crystal  space group  system  method  remark  result
SrYNpO6  P-31c, No. 163  -  ML-r2SCAN  without LO-TO splitting  highest zone-center phonon frequency 695 cm-1
W2Rh  P-4m2  -  ML-r2SCAN, quasi-harmonic to first order  -  mean linear thermal expansion at 300 K by r2SCAN 5.9 10⁻⁶/K
Y2Ni9Au  Immm, No. 71  -  ML-r2SCAN  -  plasma energy in r2SCAN 3.39 eV
ZnCa2PN  P4/mmm, No. 123  -  ML-r2SCAN+rVV10  -  shear modulus 60 GPa
DyHf2ZnNi10B8  R-3m, No. 166  -  ML-r2SCAN  -  phonon-limited resistivity at 300 K 53 μΩ cm
SmY2CuPd5Au5  Cmcm, No. 63  -  ML-PBEsol  -  phonon-limited resistivity at 300 K 13.2 μΩ cm
ordered Rb0.5K0.5FeO2  Pbca, No. 61  -  ML-r2SCAN+rVV10  -  formation energy -1.82 eV/atom
YMg4Pt15  P4/mmm, No. 123  -  ML-r2SCAN  -  phonon-limited resistivity at 300 K 21.4 μΩ cm
AlSb  P6_3mc, No. 186  O_Sb center  ML-r2SCAN+rVV10 with HSE06 band edges  further charges may be stable  transition level above valence band (0/-1) 0.67 eV
amorphous As–Sb–S (22 at.% As, 12 at.% Sb and 66 at.% S)  -  -  ML-r2SCAN+D3  a learned potential made the glass  formation energy -0.07 eV/atom
Ag2CdSiS4  Cm, No. 8  V_Cd (q = 0) center, Cd-rich conditions  ML-r2SCAN  -  formation energy 2.59 eV
Lu2Pd2O7  C2/m, No. 12  V_O (q = 0) center, O-rich conditions  ML-r2SCAN  -  formation energy 1.83 eV